Mg$_6$Cu$_5$Zn (Immm), neutral vacancy on the copper sublattice, Cu-rich limit / ML-r²SCAN / formation energy: 0.37 eV
BaTm$_2$O$_4$ (Pnma), neutral vacancy on the thulium sublattice, Tm-rich limit / ML-r²SCAN / formation energy: 13.53 eV
K$_2$In$_7$Bi (P4mm), neutral vacancy on the potassium sublattice, K-rich limit / ML-r2SCAN+rVV10 / formation energy: 1.62 eV
Zn2TeS (I-42d), neutral S vacancy, S-rich / ML-r2SCAN+rVV10 / formation energy: 3.96 eV